Crystal	Space group	System	Method	Volumetric specific heat at constant volume [MJ/(m³ K)]
Sr3P3N7	P2/c	at 300 K	ML-r²SCAN	2.00
La3PdAl5O14	P321	at 300 K	ML-r²SCAN	2.42
Li2C3O7	P21/m	at 300 K	ML-r²SCAN	2.22
NaAlO2	R-3m	at 300 K	ML-r²SCAN	3.15
Sr4Ca2Si3O12	Fmm2	at 300 K	ML-r2SCAN+rVV10	2.28
Sn8Ge7WF48	Fmmm	at 300 K	ML-r²SCAN	2.15
CsZnCl3	P63/mmc	at 300 K	ML-r2SCAN+U+rVV10	1.48
CuIn2Cr2S6	C2/m	at 300 K	ML-r²SCAN	1.99
CdSiAgB3Se8	Cm	at 300 K	ML-r²SCAN	1.64
YCN7	P63mc	at 300 K	ML-r2SCAN+rVV10	1.73
MgAl2V6Cr2O16	P1	at 300 K	ML-r2SCAN+U	2.90
CaGe(AsO4)2	C2/m	at 300 K	ML-r²SCAN	2.36
CoAs3O9	P-1	at 300 K	ML-r²SCAN	2.48
Cs4In2GaBSe8	I-4	at 300 K	ML-r²SCAN	1.17
CuScOTe	P4/nmm	at 300 K	ML-r²SCAN	2.19